Formula, Symmetry, System, Functional, IP [eV]
Ba2CaMgMnTe5, P21, "(100) surface, from the bulk band edges", ML-r2SCAN+rVV10, 5.29